Surrogate-model predictions

Q: What does ML-estimated r2SCAN+rVV10 give for cubic Cu (100)/cubic Nb3Au (111)?
A: The ideal work of separation (W_sep) is 3.47 J/m².

Task: estimate the ML-estimated r2SCAN+rVV10 result for cubic RuAl (100)/monoclinic HfTe3 (001).
Answer: ideal work of separation (W_sep) 3.05 J/m²

Task: estimate the ML-estimated r2SCAN+rVV10 result for cubic NbRh3 (100)/orthorhombic Na2S5 (011) (remark: this method failed a lab check: work of separation).
Answer: ideal work of separation (W_sep) 3.24 J/m²

Q: What does ML-estimated r2SCAN+rVV10 give for cubic TmIn3 (100)/cubic NdPt2 (110)?
A: The ideal work of separation (W_sep) is 2.91 J/m².

Q: What does ML-estimated r2SCAN+rVV10 give for W (110) [Pm-3n]/monoclinic Ta6S (001)?
A: The ideal work of separation (W_sep) is 6.39 J/m².

Q: What does ML-estimated r2SCAN+rVV10 give for the Fe (110)–B-terminated ZrB2 (0001) (aluminium diboride type) interface (remark: this method has passed no lab check, and failed one on pairs that react)?
A: The separation work is 5.28 J/m².

Q: What does ML-estimated r2SCAN+rVV10 give for trigonal TiSe2 (0001)/hexagonal Cd (0001)?
A: The ideal work of separation (W_sep) is 0.66 J/m².

Task: estimate the ML-estimated r2SCAN+rVV10 result for F-43m GaP(110) on I41/a CaWO4(001).
Answer: ideal work of separation (W_sep) 0.61 J/m²

Task: estimate the ML-estimated r2SCAN+rVV10 result for cubic Pt (110)/orthorhombic SnS (100) (remark: this method failed a lab check: work of separation).
Answer: ideal work of separation (W_sep) 2.28 J/m²

Q: What does ML-estimated r2SCAN+rVV10 give for hexagonal NbAu2 (10-10)/orthorhombic Mo2C (111)?
A: The ideal work of separation (W_sep) is 4.88 J/m².

Task: estimate the ML-estimated r2SCAN+rVV10 result for hexagonal Be (0001)/cubic CuCl (110) (remark: this method failed a lab check: work of separation).
Answer: ideal work of separation (W_sep) 1.03 J/m²

Q: What does ML-estimated r2SCAN+rVV10 give for C2/m Sr2Ru3O10(10-1) on Fm-3m Al(100)?
A: The ideal work of separation (W_sep) is 3.87 J/m².

Task: estimate the ML-estimated r2SCAN+rVV10 result for Fd-3m LiZn(111) on Pbca ZnAs(001) (remark: this method failed a lab check: work of separation).
Answer: ideal work of separation (W_sep) 1.31 J/m²

Q: What does ML-estimated r2SCAN+rVV10 give for orthorhombic Sr3SiO (010)/rhombohedral AlF3 (01-12)?
A: The ideal work of separation (W_sep) is 1.44 J/m².

Task: estimate the ML-estimated r2SCAN+rVV10 result for Pnma TiSi(110) on Fm-3m Au(111).
Answer: ideal work of separation (W_sep) 2.57 J/m²

Task: estimate the ML-estimated r2SCAN+rVV10 result for hexagonal Be (0001)/cubic ZnTe (100) (remark: this method failed a lab check: work of separation).
Answer: ideal work of separation (W_sep) 0.82 J/m²

Q: What does ML-estimated r2SCAN+rVV10 give for cubic Li (111)/orthorhombic ScAlN2 (100) [wurtzite (11-20)] (remark: this method failed a lab check: work of separation)?
A: The ideal work of separation (W_sep) is 1.61 J/m².

Q: What does ML-estimated r2SCAN+rVV10 give for P4/mmm CoPt(101) on Fm-3m BaS(100) (remark: this method failed a lab check: work of separation)?
A: The ideal work of separation (W_sep) is 1.04 J/m².

Task: estimate the ML-estimated r2SCAN+rVV10 result for cubic LaH2 (111)/monoclinic V2O5 (001) (remark: this method failed a lab check: work of separation).
Answer: ideal work of separation (W_sep) 3.77 J/m²

Q: What does ML-estimated r2SCAN+rVV10 give for the Pb (001)–Na2O (111) (antifluorite type) interface (remark: this method failed a lab check: a work of adhesion's change between two substrates)?
A: The separation work is 0.4 J/m².

Q: What does ML-estimated r2SCAN+rVV10 give for orthorhombic InS (100)/tetragonal AgLaOS (102)?
A: The ideal work of separation (W_sep) is 0.85 J/m².

Task: estimate the ML-estimated r2SCAN+rVV10 result for hexagonal TaB2 (10-11)/hexagonal Zr3Al3C5 (0001).
Answer: ideal work of separation (W_sep) 2.49 J/m²

Q: What does ML-estimated r2SCAN+rVV10 give for Pm-3m LuMg(110) on I-42d CuBSe2(101) (remark: this method failed a lab check: work of separation)?
A: The ideal work of separation (W_sep) is 2.2 J/m².

Task: estimate the ML-estimated r2SCAN+rVV10 result for I41/amd MoB(001) on I41md TaP(001).
Answer: ideal work of separation (W_sep) 5.03 J/m²

Q: What does ML-estimated r2SCAN+rVV10 give for cubic ZnGa2O4 (100)/cubic TaRuSb (100)?
A: The ideal work of separation (W_sep) is 2.56 J/m².

Q: What does ML-estimated r2SCAN+rVV10 give for tetragonal FePt (001)/cubic TlBr (110) (remark: this method failed a lab check: work of separation)?
A: The ideal work of separation (W_sep) is 1.24 J/m².

Task: estimate the ML-estimated r2SCAN+rVV10 result for Pm-3n Nb3Au(111) on P63/mmc Er(0001).
Answer: ideal work of separation (W_sep) 3.41 J/m²

Q: What does ML-estimated r2SCAN+rVV10 give for cubic Cu (111)/tetragonal FeGa3 (101) (remark: this method failed a lab check: work of separation)?
A: The ideal work of separation (W_sep) is 2.75 J/m².

Q: What does ML-estimated r2SCAN+rVV10 give for Pm-3m Ti3InN(100) on P-3m1 TiSe2(0001)?
A: The ideal work of separation (W_sep) is 1.74 J/m².

Q: What does ML-estimated r2SCAN+rVV10 give for the Ce (111)–ZrO2 (001) (baddeleyite structure) interface (remark: this method failed a lab check: a work of adhesion's change between two substrates)?
A: The separation work is 2.1 J/m².

Q: What does ML-estimated r2SCAN+rVV10 give for hexagonal LaGa2 (0001)/hexagonal MgB2 (10-11)?
A: The ideal work of separation (W_sep) is 1.97 J/m².

Task: estimate the ML-estimated r2SCAN+rVV10 result for cubic VTc (110)/orthorhombic ZrO2 (100) (remark: this method failed a lab check: work of separation).
Answer: ideal work of separation (W_sep) 2.28 J/m²